Estimates, from a fitted model

Columns: ML-estimated elastic modulus E [GPa]; ML-estimated melting temperature [K]; ML-estimated total thermal conductivity [W m⁻¹ K⁻¹]; ML-estimated rigidity [GPa]
CrGe2 is 206, 1200, 3.87, 85
Ir0.9Fe0.1Ge is 189, 1496, 5.6, 71
Nb0.89Fe0.11C is 438, 2850, 21.7, 182
Si2Bi (I4/mmm) is 79, 837, 16.9, 31.8
Ca0.92Pd4As7.05Sn4.95 is 90, 1019, 7.4, 33.5
Ta0.3Ti0.7C0.94 is 506, 3367, 36.7, 212
MgCd2Ge2 is 67, 768, 17.8, 25.9
Sb6Ge5 is 61, 637, 12.2, 23.9
Hf3O8Sr2 is 206, 2685, 3.80, 83
ZrTi2 is 95, 1720, 16.3, 36.1
Cu0.93Fe0.07 is 140, 1170, 101, 51
CrTiMn is 215, 1665, 21.8, 80
Ti0.9In0.1 is 130, 1671, 5.7, 49.2
Ti0.79Nb0.21C is 482, 3303, 38.9, 202
CuCdI is 31.4, 808, 1.15, 11.5
Zr2Ce2S7 is 88, 1792, 0.98, 34.3
Hf0.72Nb0.28B2 (P6/mmm) is 556, 3595, 91, 245
MnAu6SiC4 (P63/mmc) is 91, 1110, 7.7, 34.0
Ti0.96W0.04C is 468, 3286, 37.9, 195
Os2Ni is 439, 2257, 54, 172
Tb2In3B11Mo3W2 is 325, 2115, 19.4, 136
Mg3Ni3Pt2O10 is 181, 1944, 6.3, 69
CrVS (Im-3m) is 219, 1879, 6.8, 89
Pt0.5Co0.5B2 (Pmmn) is 306, 1537, 27.3, 122
Al0.3Pt0.7 (P63/mmc) is 222, 1730, 15.9, 80
Al1.02Ru0.0834Co0.7506Cu0.146 is 248, 1662, 45.8, 102
GeTeSe4 is 35.5, 722, 0.83, 14.4
La0.8Nd0.2B6 is 290, 2955, 84, 122
Pd3Se2 is 89, 1153, 15.0, 32.3
Ta0.459Au0.081Fe0.3Al0.16 is 250, 1824, 7.0, 95
Sn3P2Se8 is 28.9, 839, 0.85, 11.9
BaS0.4O0.6 is 73, 1946, 2.17, 27.8